bilayer TaMnSe5; ML-r2SCAN+rVV10 (remark: this method failed a lab check); energy per unit area required to separate the layers: 0.361 J/m2
bilayer AgC2N2H2Te2Cl; ML-r2SCAN+rVV10 (remark: this method failed a lab check); energy per unit area required to separate the layers: 0.336 J/m2
bilayer GeI2; ML-r2SCAN+rVV10 (remark: this method failed a lab check); energy per unit area required to separate the layers: 0.202 J/m2
bilayer CoSe2; ML-r2SCAN+rVV10 (remark: this method failed a lab check); energy per unit area required to separate the layers: 0.692 J/m2
bilayer TaIrTe4; ML-r2SCAN+rVV10 (remark: this method failed a lab check); energy per unit area required to separate the layers: 0.353 J/m2
bilayer Nb2PdTe6; ML-r2SCAN+rVV10 (remark: this method failed a lab check); energy per unit area required to separate the layers: 0.360 J/m2
bilayer Ca3Cu2O4Cl2; ML-r2SCAN+rVV10 (remark: this method failed a lab check); energy per unit area required to separate the layers: 0.323 J/m2
bilayer WGeS; ML-r2SCAN+rVV10 (remark: this method failed a lab check); energy per unit area required to separate the layers: 0.404 J/m2
bilayer V2NiSe4; ML-r2SCAN+rVV10 (remark: this method failed a lab check); energy per unit area required to separate the layers: 0.375 J/m2
bilayer MnNb2F12; ML-r2SCAN+rVV10 (remark: this method failed a lab check); energy per unit area required to separate the layers: 0.294 J/m2
bilayer NbOsSe4; ML-r2SCAN+rVV10 (remark: this method failed a lab check); energy per unit area required to separate the layers: 0.366 J/m2
bilayer AuVTe4; ML-r2SCAN+rVV10 (remark: this method failed a lab check); energy per unit area required to separate the layers: 0.368 J/m2
bilayer CrSeBr; ML-r2SCAN+rVV10 (remark: this method failed a lab check); energy per unit area required to separate the layers: 0.242 J/m2
bilayer AcSe3; ML-r2SCAN+rVV10 (remark: this method failed a lab check); energy per unit area required to separate the layers: 0.324 J/m2
bilayer CdRhTe4; ML-r2SCAN+rVV10 (remark: this method failed a lab check); energy per unit area required to separate the layers: 0.611 J/m2
bilayer Ca2FeO3Cl; ML-r2SCAN+rVV10 (remark: this method failed a lab check); energy per unit area required to separate the layers: 0.335 J/m2
bilayer ZrI2; ML-r2SCAN+rVV10 (remark: this method failed a lab check); energy per unit area required to separate the layers: 0.250 J/m2
bilayer Nb2TcS6; ML-r2SCAN+rVV10 (remark: this method failed a lab check); energy per unit area required to separate the layers: 0.364 J/m2
bilayer Nb2CSe2; ML-r2SCAN+rVV10 (remark: this method failed a lab check); energy per unit area required to separate the layers: 0.386 J/m2
bilayer Co3Se4Br; ML-r2SCAN+rVV10 (remark: this method failed a lab check); energy per unit area required to separate the layers: 0.408 J/m2
bilayer MnGeTe3; ML-r2SCAN+rVV10 (remark: this method failed a lab check); energy per unit area required to separate the layers: 0.325 J/m2
bilayer B2Te3; ML-r2SCAN+rVV10 (remark: this method failed a lab check); energy per unit area required to separate the layers: 0.290 J/m2
bilayer FeTe; ML-r2SCAN+rVV10 (remark: this method failed a lab check); energy per unit area required to separate the layers: 0.324 J/m2
bilayer MnTe2; ML-r2SCAN+rVV10 (remark: this method failed a lab check); energy per unit area required to separate the layers: 0.384 J/m2